# Machine-learning estimates for known or invented materials (not first-principles results)

We ran ML-r2SCAN on Ca$_{3}$Cu$_{7}$Zn$_{2}$ (space group R-3m) and found that its bulk modulus B$_{0}$ is 80 GPa.
We ran ML-r2SCAN on Fe$_{2}$Bi$_{6}$As$_{3}$Pd (space group P4/mmm) and found that its G is 22 GPa.
When ZnO (0001)A (P6$_{3}$mc) grown on LuPO$_{4}$ (100) (I4$_{1}$/amd) is calculated with ML-r2SCAN+rVV10 with HSE06 band edges, the E$_{v}$(ZnO) - E$_{v}$(LuPO$_{4}$) is 1.4 eV.
We ran ML-r2SCAN+U on MnNbO4 (space group C2/m) and found that its valence-band hole effective mass is 4 mₑ.
When the Ta (110)/1L-MoSi$_{2}$N$_{4}$ junction is calculated with ML-r2SCAN+rVV10 with HSE06 band edges (remark: this method failed a lab check), the electron Schottky barrier is 0.6 eV.
When LiTmCu$_{4}$ (space group F-43m) is calculated with ML-r2SCAN, the E$_{form}$ is -0.2 eV/atom.
We ran ML-r2SCAN on the (21-30) facet of Sc$_{3}$Sr$_{2}$Zn$_{3}$ (space group P6$_{3}$/mcm) and found that its E$_{vac}$ − E$_{F}$ is 2.9 eV.
When Ba$_{3}$AgTePd$_{2}$F$_{9}$ (space group Cm) is calculated with ML-G0W0@HSE06 with spin-orbit coupling, the predicted bandgap is 2.8 eV.
We ran ML-r2SCAN on Li2USe3 (space group R3m) and found that its G is 20 GPa.
When amorphous Hf58Al23Zr14Ta5 oxide is calculated with ML-r2SCAN (remark: a learned potential made the glass), the static relative permittivity is 18.
When the (0001) surface of NaTi3Mo10S26 (space group P-6) is calculated with ML-RPBE, the adsorption energy of atomic hydrogen at the GGA-RPBE level is -0.2 eV.
When a MnAs (10-10) (P6$_{3}$/mmc)/GeAsSe (001) (Pnna) Schottky contact, fit 2 is calculated with ML-r2SCAN+rVV10 with HSE06 band edges (remark: this method failed a lab check), the electron Schottky barrier is 0.9 eV.
We ran ML-r2SCAN on MgPdPt$_{2}$O$_{6}$ (space group Cmmm) and found that its E$_{form}$ is -1.1 eV/atom.
We ran an ML model of the study of a defect (r2SCAN, against HSE06's band edges) on Cr replacing Li in LiAcOI$_{2}$ (space group P4/nmm) (remark: further charges may be stable) and found that its defect formation energy E$_{f}$ (E$_{F}$ at midgap, most favorable chemical potentials) is 0.9 eV.
We ran ML-r2SCAN on TiZr$_{4}$Si$_{3}$ (space group P4/mmm) and found that its Drude plasma frequency is 2.9 eV.
When Ir3Nb on amorphous Al2O3 is calculated with ML-r2SCAN (remark: a learned potential made the glass; this method failed a lab check), the effective work function is 4.6 eV.
When Sr7Ag8Cd(SbO4)8 (space group Cm) is calculated with ML-HSE06, the E$_{form}$ is -1.5 eV/atom.
We ran ML-DD-RSH-CAM on S replacing F in C$_{15}$H$_{13}$F (space group Cc) (remark: further charges may be stable) and found that its trap level E$_{t}$ − E$_{v}$ (0/−) is 3.3 eV.
We ran ML-r2SCAN+rVV10 on the (11-2) facet of CaSm$_{2}$SnO$_{6}$ (space group P2$_{1}$/c) (remark: 4f levels left out) and found that its VBM depth below vacuum is 5.9 eV.
We ran ML-r2SCAN+rVV10 on Sc$_{2}$Ti$_{3}$Mo$_{3}$Pd$_{3}$ (space group Pm-3m) and found that its G is 60 GPa.
We ran ML-DD-RSH-CAM with spin-orbit coupling on NbPbF$_{7}$ (space group C2/c) and found that its predicted bandgap is 7.8 eV.
When the ZnO (0001)/Ta$_{3}$Au interface is calculated with ML-r2SCAN, the interfacial energy γ is -1.7 J/m².
We ran ML-r2SCAN with HSE06's shift on amorphous phosphorus silicon barium oxide (Si/(P+Si+Ba) = 0.34, Ba/(P+Si+Ba) = 0.3) (remark: a learned potential made the glass; this method failed a lab check) and found that its predicted optical gap E$_{opt}$ from Tauc extrapolation is 6.8 eV.
When the Al$_{x}$Ga$_{1-x}$As (x = 0.5)–Ge heterointerface grown on AlAs$_{0.8125}$P$_{0.1875}$(001) is calculated with ML-HSE06+SOC (remark: this method failed a lab check), the E$_{v}$(Al$_{0.5}$Ga$_{0.5}$As) - E$_{v}$(Ge) is -0.9 eV.
When CaNbRh (space group P4/nmm) is calculated with ML-PBEsol, the predicted bandgap is 0.0 eV.
When MnAl9Ni3Rh (space group Pnma) is calculated with ML-r2SCAN, the Drude plasma frequency is 3.1 eV.
We ran ML-HSE06 on the (001) facet of Na$_{2}$In$_{2}$Te$_{3}$Se (space group C2) (from the bulk band edges) and found that its VBM depth below vacuum is 5.4 eV.
When Na$_{3}$Ra$_{2}$NpO$_{6}$ (space group C2/m) is calculated with ML-r2SCAN, the valence-band hole effective mass is 21 mₑ.
We ran ML-r2SCAN on Ba$_{2}$CaMg$_{6}$ (space group P6/mmm) and found that its E$_{form}$ is 0.0 eV/atom.
We ran ML-r2SCAN on amorphous lanthanum aluminum yttrium silicon oxide (Al/(La+Al+Y+Si) = 0.37, Y/(La+Al+Y+Si) = 0.14, Si/(La+Al+Y+Si) = 0.09) (remark: a learned potential made the glass) and found that its form. energy is -3.4 eV/atom.
We ran an ML model of a learned potential on amorphous Te-As-Sb (30 at.% As and 19 at.% Sb, balance Te) and found that its mass per unit volume is 5.7 g/cm³.
We ran ML-r2SCAN on Mg(OH)$_{2}$·3H$_{2}$O (space group Pnma) and found that its G is 18 GPa.